Within ML-hybrid DFT (HSE06), Sn3Mg4Ca9Te16 (space group P4/mmm) is found to have a high-frequency dielectric constant of 10.
Interstitial Ba in BaBe2Se3 (space group Fdd2) was studied in ML-r²SCAN with HSE06 band edges (remark: further charges may be stable), where its ε(-1/0) − Ev equals 2.9 eV.
Within ML-hybrid DFT (HSE06), WLa3N5 (space group I4/mcm) is found to have a high-frequency dielectric constant of 7.5.
The (100) surface of SbH15C2SN4 (space group P1) (from the bulk band edges) was studied in ML-DFT (r2SCAN), where its E_vac − E_VBM equals 4.9 eV.
Interstitial K in DyKSe4 (space group P4/nbm) was studied in ML-hybrid DFT (HSE06) (remark: further charges may be stable; 4f levels left out), where its ε(0/+1) − Ev equals 1.1 eV.
Pnma NiSi(001) on Cmcm SnSe(010) was studied in ML-r²SCAN+rVV10 with HSE06 band edges (remark: this method failed a lab check), where its n-type SBH equals 0.0 eV.
Within ML-DFT (r2SCAN), the (10-12) surface of Hf3Ti2Si3 (space group P63/mcm) is found to have a workfunction of 4.0 eV.
Within ML-HSE06 + spin-orbit coupling, the InAs1−xSbx (x = 0.125)/InAs0.0625P0.625Sb0.3125 heterojunction, (001) orientation, at the in-plane lattice constant of GaSb (remark: this method failed a lab check) is found to have a conduction-band offset (InAs0.0625P0.625Sb0.3125 minus InAs0.875Sb0.125) of 0.4 eV.